Compound, Symmetry, Case, Method, VBM depth below vacuum [eV]
Sr2MnGe2S7, P-421m, "(100) surface, from the bulk band edges", ML-HSE06 hybrid DFT, 6.79
Na₃LiZn₄Se₄O₁₆F₄ (112̄), "P2₁, no. 4", from the bulk band edges, ML-HSE06 hybrid DFT, 8.97